According to ML-r2SCAN+rVV10 with HSE06 band edges, the cubic LaSe(100)/cubic ScF3(110) contact, coincidence cell 2 (remark: this method failed a lab check) has an electron barrier of 0.94 eV.
According to ML-r2SCAN with HSE06 band edges, W2B/β-Ga2O3(100) (remark: this method failed a lab check) has an electron barrier of 0.35 eV.
According to ML-r2SCAN on a learned potential's paths, Mg hopping between interstitial positions in MgAl2O(BO3)2 (R-3c) (ion charge: 2, path: the easiest) has a migration barrier of 1.17 eV.
At the ML-r2SCAN+rVV10 level, Th2In6Sb2Se3 (Cmcm) shows a shear modulus of 23.5 GPa.
According to ML-DD-RSH-CAM, K on Ba's site in Ba2GeO4 (P21/c) (remark: further charges may be stable) has a transition level above valence band (+1/0) of 1.59 eV.
According to ML-r2SCAN+rVV10, bilayer ZrTe3 (remark: this method failed a lab check) has a work of separation of 0.376 J/m².
According to ML-DFT (r2SCAN), Al13Cr4In14Si2 (Pmm2) (remark: without LO-TO splitting) has a highest zone-center phonon of 386 cm⁻¹.
At the ML-hybrid DFT (HSE06) level, amorphous Al49Si44Ta7 oxynitride with 8% N (remark: a learned potential made the glass) shows an estimated gap with tail states of 4.69 eV.
According to ML-DFT (r2SCAN), Sr4Os2Fe3O8Se2 (I4/mmm) has a shear modulus of 57 GPa.
According to ML-r2SCAN+U, Al2TiO5 (Cmcm) (at T = 300 K) has an isotopically pure lattice thermal conductivity of 10.7 W/(m K).
At the ML-r2SCAN+rVV10 with HSE06 band edges level, single-layer Bi2Se3 on a Co(10-10) electrode (remark: this method failed a lab check) shows an electron barrier of -0.58 eV.
According to ML-DD-RSH-CAM with spin-orbit coupling, K3RbIn3GaSe4 (P-1) has an estimated band gap of 1.61 eV.
At the ML-r2SCAN+rVV10 level, C8H6Br4CuN4 (P21/c) shows a hole mass of 7.9 m_e.
According to ML-r2SCAN+rVV10, single-layer SnSe on a Sn(101) electrode has a unrelaxed work of separation of 0.54 J/m².
According to ML-HSE06 + spin-orbit coupling, In0.75Al0.1875Ga0.0625As/Zn0.1875Mg0.8125S0.3125Se0.6875 on InP(001) (remark: this method failed a lab check) has an electron barrier from the first layer into the second of 0.83 eV.
At the ML-DFT (r2SCAN) level, GeSi15S32 (I-4) shows a mean lattice thermal conductivity with one isotope of each element at 300 K by the Boltzmann equation in r2SCAN of 2.74 W/(m K).
According to ML-RPBE, a (0 0 1)-oriented surface of NiAlO(AsO4) (P21/m) has an adsorption energy of OH by RPBE of 1.30 eV.
According to ML-DFT (r2SCAN), Sc3NiB7 (Cmcm) has an estimated band gap of 0.00 eV.
At the ML-DFT (r2SCAN) level, Mg3Ag6Sn3As4S18 (C2) shows a mean lattice thermal conductivity with one isotope of each element at 300 K by the Boltzmann equation in r2SCAN of 0.55 W/(m K).
According to ML-DFT (r2SCAN), Pt4CuSb3 (10-13) (P63/mmc) has a work function of 4.75 eV.
According to ML-HSE06, on the structure from r2SCAN+U, Si2ON2 (Ima2) has an electronic permittivity of 3.14.
At the ML-DFT (r2SCAN) level, a neutral vacant Se site in ordered Mg0.25Zn0.75Se (P-4m2) (Se-rich) shows a formation energy of 3.96 eV.
At the ML-r2SCAN+rVV10 level, cubic Rb2Hg(CN)4 shows a bulk modulus of 17.1 GPa.
According to ML-DFT (r2SCAN), FeIn3 (0001) (P63/mmc) has a surface energy of 0.61 J/m².
According to ML-DFT (r2SCAN), KTi2Si6N11 (1 1 0) (P4bm) has an ionization energy of 4.29 eV.
At the ML-r2SCAN+rVV10 with HSE06 band edges level, F-43m ZnS(100) on F-43m SiGe(110) shows a valence offset (film less substrate) of -1.77 eV.
According to ML-DFT (r2SCAN), a-ZrO2 with a Hf3Sn metal gate, with 7 O/nm² at the interface (remark: a learned potential made the glass; this method failed a lab check) has an effective work function of 3.61 eV.
At the ML-r2SCAN on a learned potential's paths level, Ag vacancy diffusion in AgCu2F6 (C2/m) (path: the easiest) shows a migration barrier of 0.95 eV.
According to ML-DFT (r2SCAN), LaCaTaO5 (P4/nmm) has a bulk modulus of 106 GPa.
According to ML-DFT (r2SCAN), Pt in the Al matrix (T = 850 K) has a free energy of segregation to grain boundaries of -0.55 eV.
According to ML-r2SCAN+rVV10, a-Ge15Sn66Te19 (remark: a learned potential made the glass) has a density of 5.91 g/cm³.
At the ML-r2SCAN with hybrid band edges level, an a-Sc0.9Hf0.1O1.55/GaN gate stack (remark: a learned potential made the glass; this method failed a lab check) shows an electron barrier of 1.70 eV.